# Output of a DFT surrogate for known or invented materials

We ran ML-r2SCAN+rVV10 on a neutral vacant sulfur site (VS) in hexagonal Cs₆TiS₄ (P6₃mc, no. 186) (sulfur-rich environment) and found that its formation enthalpy is 4.78 eV.

When InAs₁₋ₓPₓ (x = 0.0625)/In₀.₁₂₅Al₀.₈₇₅As₀.₄₃₇₅Sb₀.₅₆₂₅, (001) orientation, at the in-plane lattice constant of InP₀.₉₃₇₅Sb₀.₀₆₂₅ is calculated with ML-HSE06 + spin-orbit coupling (remark: this method failed a lab check), the CBO (second layer − the first layer) is 1.15 eV.

We ran ML-r2SCAN on a (100) slab of tetragonal GdSF (P4/nmm, no. 129) (from the bulk band edges) and found that its ionisation energy is 5.75 eV.

We ran ML-HSE06 + spin-orbit coupling on Hg₀.₆₈₇₅Zn₀.₃₁₂₅S₀.₀₆₂₅Te₀.₉₃₇₅/HgₓMg₁₋ₓTe (x = 0.25), (001) orientation, at the in-plane lattice constant of CdTe (remark: this method failed a lab check) and found that its VBO (first layer − the second layer) is 0.68 eV.